Estimates for ideal, clean interfaces

Formula, Functional, Remark, Work of separation [J m-2]
CoGa (110) [Pm-3m]/barium stannate (110) [Pm-3m], ML-r2SCAN+rVV10, this method failed a lab check: work of separation, 1.61
Fe3Al2Si4 (010) [Cmcm]/LaPb3 (100) [Pm-3m], ML-r2SCAN+rVV10, -, 2.04
Cmcm V2B3(010) on Pm-3m BaZrO3(100), ML-r2SCAN+rVV10, this method failed a lab check: work of separation, 3.9
tungsten diboride (0001) [P63/mmc]/gallium arsenide (111)B [F-43m], ML-r2SCAN+rVV10, this method failed a lab check: work of separation, 3.51
TaNi2 (110) [I4/mmm]/gallium arsenide (111)A [F-43m], ML-r2SCAN+rVV10, this method failed a lab check: work of separation, 2.79
Pm-3m LaPb3(100) on F-43m BeS(100), ML-r2SCAN+rVV10, this method failed a lab check: work of separation, 1.13
Bi(0001) on V2C(111) (ζ-Fe2N structure), ML-r2SCAN+rVV10, "this method has passed no lab check, and failed one on pairs that react", 1.68
Co2MnGa (100) [Fm-3m]/silicon carbide (100) [F-43m], ML-r2SCAN+rVV10, this method failed a lab check: work of separation, 5.26
thorium monophosphide (100) [Fm-3m]/pentavanadium trisilicide (100) [I4/mcm], ML-r2SCAN+rVV10, -, 2.8
indium (001) [I4/mmm]/strontium hydride bromide (001) [P4/nmm], ML-r2SCAN+rVV10, this method failed a lab check: work of separation, 0.25
zirconium monosilicide (210)/lanthanum (111) interface, ML-r2SCAN+rVV10, "this method has passed no lab check, and failed one on pairs that react", 2.25
TaRu (101) [P4/mmm]/beryllium oxide (10-10) [P63mc], ML-r2SCAN+rVV10, this method failed a lab check: work of separation, 1.58
NdCd (110) [Pm-3m]/tungsten (111) [Im-3m], ML-r2SCAN+rVV10, -, 3.26
Li2AgSb (110) [F-43m]/lithium zinc phosphide (110) [F-43m], ML-r2SCAN+rVV10, -, 0.69
tantalum (100) [Im-3m]/tin telluride (110) [Fm-3m], ML-r2SCAN+rVV10, this method failed a lab check: work of separation, 2.32
TiGa3 (001) [I4/mmm]/distrontium silicide (001) [Pnma], ML-r2SCAN+rVV10, this method failed a lab check: work of separation, 1.45